Output of a DFT surrogate for real and hypothetical materials:

formula  space group  functional  result
Na2CuSnO4  P2/m  ML-DFT (r2SCAN)  predicted least direct gap 1.28 eV
Mg13Mn14Hf42  R-3  ML-r2SCAN+U  states at Fermi level 0.70 per eV per atom
AgIn3P2S2  Amm2  ML-r2SCAN+rVV10 shifted to the HSE06 gap  onset of direct absorption at 10 per μm 2.63 eV
KSmZnTe3  Pm  ML-r2SCAN+rVV10  longitudinal sound speed 2.85 km/s
Y2TaCo9  R-3m  ML-DFT (r2SCAN)  spin polarisation at Fermi level -59 %
Mg2CuAgAs2  Pm  ML-DFT (r2SCAN)  elastic constant (C11) 132 GPa
Ba3W2Ge4  C2/m  ML-DFT (r2SCAN)  volume 27.3 Å³/atom
SrZn2MoN4  I-42m  ML-DFT (r2SCAN)  largest clamped film e31f 0.57 C/m²